Estimates, from a fitted model

# ML-estimated enthalpy of formation from the elements [eV/atom]; ML-estimated Young's modulus E [GPa]
Na7Ho2PBr6Cl12 | -1.9 21
OSeTi | -2.2 77
Co7Sc2 | -0.27 150
Ce2GeI2 | -1.4 33
BrPt2 | -0.05 47
Cl2O6Sr | -0.9 32
AgPrF4 | -3.3 69
Sb2IrO6 (Pca21) | -1.4 240
MgZr | -0.04 80
K3SrPSeO8 | -2.3 56
NbS4Yb | -1.5 75
F6Li3Nd | -3.7 90
CuRbSe | -0.8 50
SmYbO3 | -3.8 190
Cu17Y2 | -0.13 130
Cs3O8P2Sm | -2.9 60